orthorhombic RbKHfO₃ (No. 63) / ML-r²SCAN / m_e* (DOS): 0.46 mₑ
triclinic C₂₀H₁₂Br₂N₂ (No. 2) / ML-r²SCAN+rVV10 / m_e* (DOS): 5.3 mₑ
cubic Cs₂AgCuF₆ (No. 225) / ML-r²SCAN / m_e* (DOS): 5.5 mₑ
orthorhombic Sr₂ScInO₅ (No. 36) / ML-r²SCAN+rVV10 / m_e* (DOS): 0.43 mₑ